Estimates, from a fitted model

Columns: ML-estimated resistivity [μΩ-cm]; ML-estimated CTE [10⁻⁶/K]
EuHo2Pd2 is 57, 15.4
TiNi0.9Pd0.1As is 210, 12.5
Ir2Os is 8.4, 5.4
MgPAu is 92, 16.2
V5WN3 is 53, 7.7
ScFe6Sn6 is 111, 14.5
Ca3Ga4Rh4 is 42.2, 13.1
VPdSi is 196, 10.7
Ti2IrSe (P63/mmc) is 158, 9.8
SbAu is 28.7, 15.2
AsPd is 44.5, 13.7
Ce3Ga0.7In0.3Si0.934N0.025 (Pm-3m, no. 221) is 218, 11.7
ErSb2 is 77, 13.3
ScInC11 is 40.5, 6.1
Ba2Se is 108, 22.5
Sc2NiSn4 (Cmcm) is 58, 14.4
CaYNi2P3 is 46.2, 12.8
LaP2Pt2 is 63, 13.7
Mn6NbW is 113, 12.5
CeVP3 is 203, 11.8
Y5Ir2 is 186, 12.2
NdNi2B2O is 45.8, 9.7
PrNi2B2N is 37.4, 9.6
TbCrAsO is 1819, 13.2
YbCo3Si2 is 43.7, 9.8
PrCo2Al2C is 85, 9.6
Eu2Pd2Pb is 43.3, 16.9
DyNi2O2C is 59, 10.2
Fe2SnYb (Fm-3m) is 139, 14.5
DyAuAs2 is 58, 14.1
HfP is 52, 9.5
Gd0.85Pt0.15 is 180, 12.3